Surrogate-model predictions

ZB GaAs, complex formed by an As monovacancy and the Cr interstitial by estimated hybrid DFT (HSE06) -> binding energy (positive if they attract) (v_As(0) + Cr_i(+1) → v_As–Cr_i(+1)) 1.72 eV
β-Ga2O3, complex formed by a Ge-on-Ga substitution and a Zn-on-Ga substitution by ML-hybrid DFT (HSE06) -> binding energy (positive if they attract) (between neutral defects) 3.72 eV
diamond-cubic Ge, complex formed by a substitutional B impurity and a substitutional Ti impurity by surrogate hybrid DFT (HSE06) -> binding energy (positive if they attract) (between neutral defects) 0.1 eV
HfZrO4 in Pc, interstitial Co next to interstitial Cu, an ordered alloy by estimated hybrid DFT (HSE06) -> binding energy (positive if they attract) (Co_i(-1) + Cu_i(+1) → Co_i–Cu_i(0)) 0.72 eV
cubic Y2O3 in Ia-3, #206, complex formed by a Li-on-Y substitution and a Si-on-Y substitution by estimated hybrid DFT (HSE06) -> binding energy (positive if they attract) (Li_Y(+1) + Si_Y(+1) → Li_Y–Si_Y(+2)) 1.14 eV
h-BN, complex formed by a Sn-on-B substitution and the Na interstitial by ML-hybrid DFT (HSE06) -> binding energy (positive if they attract) (Sn_B(-1) + Na_i(-1) → Sn_B–Na_i(-2)) 1.59 eV
m-HfO2, complex formed by a La-on-Hf substitution and a Na-on-Hf substitution by ML-hybrid DFT (HSE06) -> binding energy (positive if they attract) (La_Hf(-1) + Na_Hf(-3) → La_Hf–Na_Hf(-4)) -0.39 eV
ZB InP, complex formed by a Be-on-In substitution and the Li interstitial by estimated hybrid DFT (HSE06) -> binding energy (positive if they attract) (between neutral defects) 1.76 eV
HfSiO4 in I41/amd, #141, complex formed by a B-on-Hf substitution and a Zn-on-Hf substitution by ML-hybrid DFT (HSE06) -> binding energy (positive if they attract) (between neutral defects) 1.15 eV
alpha-GaN, complex formed by the C interstitial and a N self-interstitial by estimated hybrid DFT (HSE06) -> binding energy (positive if they attract) (C_i(+1) + N_i(+1) → C_i–N_i(+2)) 1.63 eV
4H-SiC in P63mc, Se on C's site next to a vacancy of C by ML-predicted hybrid DFT (HSE06) -> binding energy (positive if they attract) (Se_C(0) + v_C(0) → Se_C–v_C(0)) 2.84 eV
alpha-quartz SiO2, complex formed by a B-on-Si substitution and a Te-on-O substitution by estimated hybrid DFT (HSE06) -> binding energy (positive if they attract) (Fermi level at the conduction band's bottom) 0.72 eV
β-Si3N4 in P63/m, Cd on Si's site next to Fe on Si's site by surrogate hybrid DFT (HSE06) -> binding energy (positive if they attract) (Cd_Si(-1) + Fe_Si(-1) → Cd_Si–Fe_Si(-2)) 0.15 eV
theta-Al2O3 in C2/m, #12, complex formed by a Be-on-Al substitution and the F interstitial by estimated hybrid DFT (HSE06) -> binding energy (positive if they attract) (Fermi level at mid-gap) -0.44 eV
ZnGaInO4 in P2/m, #10, complex formed by a W-on-In substitution and a Ga self-interstitial, alloy in an ordered configuration by ML-predicted hybrid DFT (HSE06) -> binding energy (positive if they attract) (Fermi level at the valence band's top) -2.22 eV
α-quartz GeO2, complex formed by a C-on-O substitution and a Mg-on-Ge substitution by estimated hybrid DFT (HSE06) -> binding energy (positive if they attract) (C_O(+2) + Mg_Ge(0) → C_O–Mg_Ge(+2)) 5.35 eV
sinoite (Si2N2O), complex formed by a Ca-on-Si substitution and a Se-on-N substitution by ML-estimated hybrid DFT (HSE06) -> binding energy (positive if they attract) (Ca_Si(-1) + Se_N(+1) → Ca_Si–Se_N(0)) 1.77 eV
tetragonal TiSrO3, complex formed by an Ag-on-Sr substitution and a C-on-Ti substitution by ML-hybrid DFT (HSE06) -> binding energy (positive if they attract) (Fermi level at mid-gap) 0.25 eV
c-In2O3, complex formed by a W-on-In substitution and the Li interstitial by ML-estimated hybrid DFT (HSE06) -> binding energy (positive if they attract) (W_In(+3) + Li_i(+1) + 2 e⁻ → W_In–Li_i(+2)) -0.61 eV
cubic diamond (C), complex formed by a substitutional Sb impurity and a C self-interstitial by estimated hybrid DFT (HSE06) -> binding energy (positive if they attract) (Sb_C(+1) + C_i(-1) → Sb_C–C_i(0)) 3.81 eV
m-ZrO2, complex formed by an As-on-O substitution and the Li interstitial by ML-predicted hybrid DFT (HSE06) -> binding energy (positive if they attract) (As_O(+5) + Li_i(+1) → As_O–Li_i(+6)) -0.38 eV
molybdenite (MoS2) in P63/mmc, #194, complex formed by a Re-on-Mo substitution and the Ni interstitial by ML-estimated hybrid DFT (HSE06) -> binding energy (positive if they attract) (Re_Mo(+1) + Ni_i(+1) → Re_Mo–Ni_i(+2)) -0.55 eV
zincite (ZnO), complex formed by a Zr-on-Zn substitution and a Zn monovacancy by ML-hybrid DFT (HSE06) -> binding energy (positive if they attract) (Zr_Zn(+2) + v_Zn(-1) → Zr_Zn–v_Zn(+1)) 1.54 eV
hexagonal La2O3 in P-3m1, #164, complex formed by an I-on-O substitution and the K interstitial by surrogate hybrid DFT (HSE06) -> binding energy (positive if they attract) (I_O(+3) + K_i(+1) → I_O–K_i(+4)) -0.16 eV
zircon-type ZrSiO4, complex formed by a Li-on-Zr substitution and a Ti-on-Zr substitution by estimated hybrid DFT (HSE06) -> binding energy (positive if they attract) (between neutral defects) 0.24 eV
Si-I, complex formed by a substitutional Be impurity and a substitutional Mg impurity by surrogate hybrid DFT (HSE06) -> binding energy (positive if they attract) (Be_Si(-2) + Mg_Si(0) → Be_Si–Mg_Si(-2)) 0.85 eV
CuAu-I ordered GaInAs2 in P-4m2, #115, complex formed by a Sr-on-In substitution and a Zn-on-Ga substitution, alloy in an ordered configuration by ML-hybrid DFT (HSE06) -> binding energy (positive if they attract) (Sr_In(-1) + Zn_Ga(-1) → Sr_In–Zn_Ga(-2)) -0.33 eV
wurtzite AlN in P63mc, #186, complex formed by a Be-on-Al substitution and a Cd-on-Al substitution by surrogate hybrid DFT (HSE06) -> binding energy (positive if they attract) (between neutral defects) 0.31 eV
zinc blende GaP in F-43m, #216, complex formed by a P monovacancy and the Mn interstitial by ML-estimated hybrid DFT (HSE06) -> binding energy (positive if they attract) (v_P(-2) + Mn_i(0) → v_P–Mn_i(-2)) 2.17 eV
2H-WS2, complex formed by a F-on-S substitution and a Na-on-W substitution by ML-predicted hybrid DFT (HSE06) -> binding energy (positive if they attract) (between neutral defects) 2.93 eV
tetragonal rutile SnO2, complex formed by a Ga-on-Sn substitution and the Li interstitial by ML-predicted hybrid DFT (HSE06) -> binding energy (positive if they attract) (Ga_Sn(0) + Li_i(+1) → Ga_Sn–Li_i(+1)) 0.34 eV
rhombohedral perovskite AlLaO3, complex formed by an O-on-La antisite defect and the Li interstitial by ML-predicted hybrid DFT (HSE06) -> binding energy (positive if they attract) (O_La(+2) + Li_i(+1) → O_La–Li_i(+3)) 0.73 eV